Estimates for ideal, clean interfaces

tetragonal PtS (001) deposited on vacancy-ordered double perovskite Cs2ZrCl6 (100) by ML-estimated r2SCAN+rVV10 -> work of separation per unit area 0.22 J m-2
B2 TbMg (110) deposited on rhombohedral Bi (01-12) by ML-estimated r2SCAN+rVV10 -> work of separation per unit area 1.63 J m-2
cubic Ba3SnO (100) deposited on hexagonal NdGa2 (10-11) by ML-estimated r2SCAN+rVV10 -> work of separation per unit area 1.47 J m-2
interface between La (001) and MoSi2 (110) (molybdenum disilicide structure) by ML-estimated r2SCAN+rVV10 (remark: this method has passed no lab check, and failed one on pairs that react) -> interface separation energy 2.58 J m-2
interface between Rh (111) and Ca-terminated CaSnO3 (010) (orthorhombic perovskite structure) by ML-estimated r2SCAN+rVV10 (remark: this method failed a lab check: a work of adhesion's change between two substrates) -> interface separation energy 1.27 J m-2
interface between Cu (001) and Ti-terminated CaTiO3 (010) (orthorhombic perovskite structure) by ML-estimated r2SCAN+rVV10 (remark: this method failed a lab check: a work of adhesion's change between two substrates) -> interface separation energy 1.18 J m-2
tetragonal CoPt (101) deposited on tetragonal BaWO4 (101) by ML-estimated r2SCAN+rVV10 (remark: this method failed a lab check: work of separation) -> work of separation per unit area 0.53 J m-2
tetragonal Ta5Si3 (101) deposited on hexagonal MoS2 (0001) by ML-estimated r2SCAN+rVV10 (remark: this method failed a lab check: work of separation) -> work of separation per unit area 1.27 J m-2
La(111) on Al2O3(11−20) (corundum structure) by ML-estimated r2SCAN+rVV10 (remark: this method failed a lab check: a work of adhesion's change between two substrates) -> interface separation energy 1.62 J m-2
tetragonal TaAs (103) deposited on FeB-type ZrGe (001) by ML-estimated r2SCAN+rVV10 -> work of separation per unit area 1.93 J m-2
α2-Ti3Al (10-10) deposited on hcp Er (10-11) by ML-estimated r2SCAN+rVV10 -> work of separation per unit area 2.98 J m-2
Pbcn W2C(111) on P6/mmm YB2(10-11) by ML-estimated r2SCAN+rVV10 -> work of separation per unit area 3.68 J m-2